compound; functional; remark; low-frequency dielectric constant
amorphous Hf15.9Nb13.1Ge2.2O68.8; ML-r²SCAN; a learned potential made the glass; 18.8
amorphous Si68Ge25Zr7 oxide; ML-r²SCAN; a learned potential made the glass; 4.69
amorphous Ta19.4Na11.5Ti5O64.2; ML-r²SCAN; a learned potential made the glass; 16.6
non-crystalline Zr₀.₄₃Hf₀.₄Al₀.₁₇OxNy (N/(N+O) = 0.39); ML-r²SCAN; a learned potential made the glass; 23.6